Output of a DFT surrogate for known or invented materials

## orthorhombic Cu2I3Rb in Cmcm, no. 63
ML-r2SCAN meta-GGA results
r2SCAN high-frequency relative permittivity: 4.17

## orthorhombic Ba2CrS6Ta in Pca21, no. 29
ML-r2SCAN and HSE06 results
high-frequency dielectric constant: 7.01

## tetragonal MnSr4Te5 in I-4, no. 82
ML-HSEsol results
high-frequency dielectric constant: 4.79

## hexagonal BrKO6P4 in P6/mmm, no. 191
ML-HSE06 hybrid DFT results
high-frequency dielectric constant: 3.04

## monoclinic Ca2Cu2Te3 in C2/m, no. 12
ML-r2SCAN meta-GGA results
high-frequency dielectric constant: 8.7

## rhombohedral Cd2KNa3O14V4 in R-3m, no. 166
ML-HSE06 hybrid DFT results
high-frequency dielectric constant: 3.26

## Rb6Ba3SrZr4NpO18 in Pba2
ML-r2SCAN meta-GGA results
high-frequency dielectric constant: 3.83

## rhombohedral K3Sc3Te8Zr in R-3m, no. 166
ML-r2SCAN meta-GGA results
r2SCAN high-frequency relative permittivity: 7.74

## tetragonal Ra4S2Si in I-42d, no. 122
ML-r2SCAN meta-GGA results
r2SCAN high-frequency relative permittivity: 8.8

## Fe2ScTe3 in R3m
ML-HSE06 hybrid DFT results
high-frequency dielectric constant: 11.5

## LiNb3O8 in P32
ML-r2SCAN meta-GGA results
high-frequency dielectric constant: 5.20

## hexagonal Ca4Na2P4Sr in P-62m, no. 189
ML-r2SCAN meta-GGA results
r2SCAN high-frequency relative permittivity: 6.71

## K4MgP14 in C2/c
ML-r2SCAN meta-GGA results
high-frequency dielectric constant: 4.86

## rhombohedral As2BaSe4 in R-3m, no. 166
ML-r2SCAN meta-GGA results
r2SCAN high-frequency relative permittivity: 14.4

## Ba5NaAs3F2 in I4/mcm
ML-HSE06 hybrid DFT results
high-frequency dielectric constant: 6.56

## rhombohedral CaCl6H6Si2Sr in R3, no. 146
ML-r2SCAN meta-GGA results
high-frequency dielectric constant: 2.71